Estimates for ideal, clean interfaces

Formula; Method; Remark; Result
Pnnm PtGe2(010) on Pnma TiB(101); ML-r2SCAN+rVV10; -; work of interfacial separation 3.58 J/m^2
tetragonal Ni3P (110)/rhombohedral KSmS2 (10-14) stack; ML-r2SCAN+rVV10; this method failed a lab check: work of separation; work of interfacial separation 1 J/m^2
cubic NbC (100)/cubic V3Sb (100) stack; ML-r2SCAN+rVV10; -; work of interfacial separation 2.87 J/m^2
P63/mmc Ru(10-10) on Fm-3m Rh2P(111); ML-r2SCAN+rVV10; -; work of interfacial separation 3.7 J/m^2
Fd-3m NdMg2(111) on Im-3m W(110); ML-r2SCAN+rVV10; -; work of interfacial separation 3.15 J/m^2
orthorhombic Fe3Al2Si4 (010)/cubic HfO2 (110) stack; ML-r2SCAN+rVV10; this method failed a lab check: work of separation; work of interfacial separation 2.56 J/m^2
Be (0001) on an YB6 (111) substrate; ML-r2SCAN+rVV10; this method has passed no lab check, and failed one on pairs that react; work of separation (WoS) 2.44 J/m^2
hexagonal MoP (10-10)/ReO3-type ScF3 (110) stack; ML-r2SCAN+rVV10; this method failed a lab check: work of separation; work of interfacial separation 0.2 J/m^2
tetragonal Sn (101)/tetragonal Nb4O5 (201) stack; ML-r2SCAN+rVV10; -; work of interfacial separation 1.36 J/m^2
P4132 Nb3Al2C(110) on Pm-3m BaSnO3(110); ML-r2SCAN+rVV10; this method failed a lab check: work of separation; work of interfacial separation 3.06 J/m^2
orthorhombic SrZnO2 (100)/hexagonal TlInS2 (0001) stack; ML-r2SCAN+rVV10; -; work of interfacial separation 0.32 J/m^2
tetragonal Ta4N5 (100)/face-centered cubic Pb (100) stack; ML-r2SCAN+rVV10; -; work of interfacial separation 1.36 J/m^2
orthorhombic CuSe2 (001)/orthorhombic CaTi2O4 (001) stack; ML-r2SCAN+rVV10; -; work of interfacial separation 1.81 J/m^2
CsCl-type YbPd (111)/tetragonal Ba2Nb5O9 (001) stack; ML-r2SCAN+rVV10; -; work of interfacial separation 2.08 J/m^2
I4/mmm WSi2(001) on P-6m2 InSe(0001); ML-r2SCAN+rVV10; this method failed a lab check: work of separation; work of interfacial separation 0.42 J/m^2
TaN (11-20) (P-62m)/cubic NdSe (100) stack; ML-r2SCAN+rVV10; -; work of interfacial separation 2.09 J/m^2
cubic YB12 (110)/cubic CdSe (110) stack; ML-r2SCAN+rVV10; this method failed a lab check: work of separation; work of interfacial separation 1.29 J/m^2
monoclinic CuAl (001)/body-centered cubic Na (110) stack; ML-r2SCAN+rVV10; -; work of interfacial separation 1.4 J/m^2
Fm-3m Yb(100) on Pm-3m FeNi3(110); ML-r2SCAN+rVV10; -; work of interfacial separation 2.84 J/m^2
face-centered cubic Pt (111)/antifluorite Na2Te (110) stack; ML-r2SCAN+rVV10; this method failed a lab check: work of separation; work of interfacial separation 1.42 J/m^2
cubic Nb3Pt (110)/rhombohedral AlF3 (01-12) stack; ML-r2SCAN+rVV10; this method failed a lab check: work of separation; work of interfacial separation 0.97 J/m^2
orthorhombic Ti6Ge5 (010)/monoclinic AsS2 (100) stack; ML-r2SCAN+rVV10; this method failed a lab check: work of separation; work of interfacial separation 3 J/m^2
Fm-3m PbF2(111) on P63/mmc GaS(0001); ML-r2SCAN+rVV10; -; work of interfacial separation 0.25 J/m^2
hexagonal V2AlC (0001)/cubic Pd3Sn (110) stack; ML-r2SCAN+rVV10; -; work of interfacial separation 4.1 J/m^2
cubic LaPt2 (111)/face-centered cubic Au (100) stack; ML-r2SCAN+rVV10; -; work of interfacial separation 2.84 J/m^2
Y (0001) on a BaO (110) substrate; ML-r2SCAN+rVV10; this method failed a lab check: a work of adhesion's change between two substrates; work of separation (WoS) 1.5 J/m^2
hexagonal NbB2 (0001)/hexagonal Hf5Al3N (10-10) stack; ML-r2SCAN+rVV10; -; work of interfacial separation 4.44 J/m^2
hexagonal Zr3Al3C5 (0001)/cubic BAs (111)A stack; ML-r2SCAN+rVV10; this method failed a lab check: work of separation; work of interfacial separation 2.62 J/m^2
B2 TmTl (111)/bcc Cs (110) stack; ML-r2SCAN+rVV10; -; work of interfacial separation 0.79 J/m^2
hexagonal Sm (0001)/cubic HfPdSn (100) stack; ML-r2SCAN+rVV10; this method failed a lab check: work of separation; work of interfacial separation 2.56 J/m^2
I4/m Ba2CaWO6(110) on P4/nmm CaHI(001); ML-r2SCAN+rVV10; -; work of interfacial separation 0.33 J/m^2
tetragonal TiGa3 (101)/cubic La (111) stack; ML-r2SCAN+rVV10; -; work of interfacial separation 2.78 J/m^2